{"compound": "Cu(111)/molybdenum disilicide-type MoSi2(001)", "method": "ML-r2SCAN+rVV10", "remark": "this method failed a lab check", "work of separation W_sep [J m⁻²]": 3.31}
{"compound": "Pb(001)/scheelite-type CaMoO4(112)", "method": "ML-r2SCAN+rVV10", "remark": "this method failed a lab check", "work of separation W_sep [J m⁻²]": 0.34}
{"compound": "Ce(001) on N-ended Ta2N(11−21) (ε-Fe2N structure)", "method": "ML-r2SCAN+rVV10", "remark": "this method failed a lab check", "work of separation W_sep [J m⁻²]": 2.99}
{"compound": "Pt(111)/ζ-Fe2N-type W2C(111)", "method": "ML-r2SCAN+rVV10", "remark": "this method failed a lab check", "work of separation W_sep [J m⁻²]": 4.24}
{"compound": "Ag(111) on W2B(101) (CuAl2 structure)", "method": "ML-r2SCAN+rVV10", "remark": "this method failed a lab check", "work of separation W_sep [J m⁻²]": 2.88}
{"compound": "Al(111)/cubic perovskite-type KMgF3(110)", "method": "ML-r2SCAN+rVV10", "remark": "this method failed a lab check", "work of separation W_sep [J m⁻²]": 0.50}
{"compound": "Ta(110)/fluorite-type CdF2(111)", "method": "ML-r2SCAN+rVV10", "remark": "this method failed a lab check", "work of separation W_sep [J m⁻²]": 1.83}
{"compound": "Al3Sc(111) on HfC(001) (rock salt structure)", "method": "ML-r2SCAN+rVV10", "remark": "this method failed a lab check", "work of separation W_sep [J m⁻²]": 2.13}
{"compound": "CuAu(101)/olivine-type Mg2SiO4(100)", "method": "ML-r2SCAN+rVV10", "remark": "this method failed a lab check", "work of separation W_sep [J m⁻²]": 0.88}
{"compound": "La(001)/X1 oxyorthosilicate-type La2SiO5(−101)", "method": "ML-r2SCAN+rVV10", "remark": "this method failed a lab check", "work of separation W_sep [J m⁻²]": 1.24}
{"compound": "Pd(111)/Sn-terminated 211 MAX-type Zr2SnC(0001)", "method": "ML-r2SCAN+rVV10", "remark": "this method failed a lab check", "work of separation W_sep [J m⁻²]": 3.68}
{"compound": "Cu(001) on CaTiO3(100) (orthorhombic perovskite structure)", "method": "ML-r2SCAN+rVV10", "remark": "this method failed a lab check", "work of separation W_sep [J m⁻²]": 1.05}